# A fitted model's guesses

SrRu2As2 in I4/mmm | ML-DFT (r2SCAN) | lightness (L*) 72.4
YMo₄Cu in Pmma, #51 | ML-DFT (r2SCAN) | lightness (L*) 81.8
Ca2Ir2As in C2/c | ML-DFT (r2SCAN) | lightness (L*) 71.4
Y₉Cd₃Re₁₈Ir₂₆ in I4/mmm, #139 | ML-DFT (r2SCAN) | lightness (L*) 80.0
La₆CoTeAg₂ in R-3, #148 | ML-DFT (r2SCAN) | lightness (L*) 76.5
LaYTiSi₃ in Fmmm, #69 | ML-DFT (r2SCAN) | lightness (L*) 74.3
Mg₅Pt₆In in Immm, #71 | ML-DFT (r2SCAN) | lightness (L*) 81.3
Ti₂MnVCo₂Pt₂ in I-4m2, #119 | ML-DFT (r2SCAN) | lightness (L*) 79.6
Sc₃Pt₂Ga₃ in P-62m, #189 | ML-DFT (r2SCAN) | lightness (L*) 81.0
YbCu₂Ti₂ in I4/mmm, #139 | ML-DFT (r2SCAN) | lightness (L*) 78.1
Mn₂Ni₉Ba in P2/m, #10 | ML-DFT (r2SCAN) | lightness (L*) 80.9
Sc5Ni2Sb in I4/mcm | ML-DFT (r2SCAN) | lightness (L*) 73.2
ScTiB₂₄ in R-3m, #166 | ML-DFT (r2SCAN) | lightness (L*) 62.8
GdMnAl2Cr2Ge3 in Fm-3m | ML-DFT (r2SCAN) | lightness (L*) 75.5
Y₆Ce₂AsSe₃ in C2/m, #12 | ML-DFT (r2SCAN) | lightness (L*) 69.3
Au₄Sc₃ in R-3, #148 | ML-DFT (r2SCAN) | lightness (L*) 75.1
ZrRhSbSi in F-43m, #216 | ML-DFT (r2SCAN) | lightness (L*) 77.0
Ca₂PtAl in Pmm2, #25 | ML-DFT (r2SCAN) | lightness (L*) 80.5
AlZrPd in Amm2, #38 | ML-DFT (r2SCAN) | lightness (L*) 79.6
Ba₇TiIn₄₂Co₇ in P-42m, #111 | ML-DFT (r2SCAN) | lightness (L*) 83.5
ZrRh₃B₂ in R-3m, #166 | ML-DFT (r2SCAN) | lightness (L*) 78.7
Ba₂La₃Sn₄ in P3, #143 | ML-DFT (r2SCAN) | lightness (L*) 73.1
Y4GeTe2S in P2/m | ML-r2SCAN+rVV10 | lightness (L*) 62.7
Ti₄GaSi in P4/mcc, #124 | ML-DFT (r2SCAN) | lightness (L*) 77.5
La₃In₃GaGe₂ in P-62m, #189 | ML-DFT (r2SCAN) | lightness (L*) 80.3
ScNi₂Ga₂ in P4/nmm, #129 | ML-DFT (r2SCAN) | lightness (L*) 78.0
V2AsSe6 in C2/m | ML-r2SCAN+rVV10 | lightness (L*) 69.6
SrY9Ga2S8 in P2/m | ML-DFT (r2SCAN) | lightness (L*) 65.5
La₆Mg₂₃Sb in Fm-3m, #225 | ML-DFT (r2SCAN) | lightness (L*) 84.6
LaPt2Zn in Pmmn | ML-DFT (r2SCAN) | lightness (L*) 78.4
HfZr₂Ir₃ in Pmna, #53 | ML-DFT (r2SCAN) | lightness (L*) 77.0
La5MgNiSn in C2 | ML-DFT (r2SCAN) | lightness (L*) 80.4